These calculated values have been blurred a little, so none is exact

[approximate HSE06] ZB GaAs, C_As–As_Ga: binding energy (positive if they attract) (As_Ga(0) + C_As(-1) → As_Ga–C_As(-1)) = 0.06 eV
[approximate HSE06] C in Fd-3m, B on C's site next to a vacancy of C: binding energy (positive if they attract) (B_C(-1) + v_C(+2) → B_C–v_C(+1)) = 2.52 eV
[approximate HSE06] β-Si3N4, V_N–Al_Si: transition level above valence band (0/-1) = 4.08 eV
[approximate HSE06] HfZrO4 in Pc, V_O–La_Hf, ordered alloy phase: transition level below conduction band (+2/+1) = 5.14 eV
[approximate HSE06] monoclinic ZrO2, Y_Zr–Y_Zr (remark: the host may rearrange around Y_Zr–Y_Zr(+2); the host may rearrange around Y_Zr–Y_Zr(+1)): transition level above valence band (+2/+1) = 0.1 eV
[approximate HSE06] Si2N2O in Cmc21, F on O's site next to a vacancy of Si (remark: the host may rearrange around F_O–v_Si(+1); v_Si can rearrange into a lower defect): binding energy (positive if they attract) (F_O(+1) + v_Si(0) → F_O–v_Si(+1)) = 3.42 eV
[approximate HSE06] InGaZnO4 in P2/m, Ga on Zn's site next to interstitial O, an ordered alloy: binding energy (positive if they attract) (Ga_Zn(+1) + O_i(-2) → Ga_Zn–O_i(-1)) = 1.01 eV
[approximate HSE06] wurtzite AlN, Ge_Al–Ga_Al: binding energy (positive if they attract) (Ga_Al(0) + Ge_Al(-1) → Ga_Al–Ge_Al(-1)) = -0.06 eV